Machine-learning estimates, not calculations

Task: estimate the ML-r2SCAN+rVV10 result for cubic NdPt$_{2}$ (110) covered by cubic Pb (100).
Answer: work of separation W$_{sep}$ 2 J/m2

Task: estimate the ML-r2SCAN+rVV10 result for cubic LiI (100) covered by cubic SrMg (100) (remark: this method failed a lab check: work of separation).
Answer: work of separation W$_{sep}$ 0.5 J/m2

Task: estimate the ML-r2SCAN+rVV10 result for orthorhombic Pd$_{3}$B (001) covered by tetragonal TaP (103).
Answer: work of separation W$_{sep}$ 2.6 J/m2

Q: What does ML-r2SCAN+rVV10 give for R-3m Bi(0001) on Fm-3m NiSi2(111)?
A: The work of separation W$_{sep}$ is 0.6 J/m2.

Q: What does ML-r2SCAN+rVV10 give for Ba(110) on HfGeO4(112) (scheelite structure) (remark: this method failed a lab check: a work of adhesion's change between two substrates)?
A: The work of separation W$_{sep}$ is 2.4 J/m2.

Q: What does ML-r2SCAN+rVV10 give for rhombohedral Tl$_{2}$O (0001) covered by hexagonal Ta$_{2}$GaC (0001) (remark: this method failed a lab check: work of separation)?
A: The work of separation W$_{sep}$ is 1.5 J/m2.

Q: What does ML-r2SCAN+rVV10 give for tetragonal Mo$_{3}$B$_{2}$ (110) covered by cubic LaSb (100)?
A: The work of separation W$_{sep}$ is 2.3 J/m2.

Q: What does ML-r2SCAN+rVV10 give for cubic Fe (110) covered by hexagonal Pd$_{2}$Si (10$\bar{1}$0)?
A: The work of separation W$_{sep}$ is 3.8 J/m2.